Machine-learning estimates for materials that may not exist:

- Ba12Ta6V3As5N17 (C2/m), (20-3) surface: ML-RPBE DFT (RPBE) adsorption energy for H* -0.43 eV
- GaTaO4 (P2/c), W on Ta's site: ML-DD-RSH-CAM (remark: further charges may be stable) donor level (+/0) above E$_v$ 4.24 eV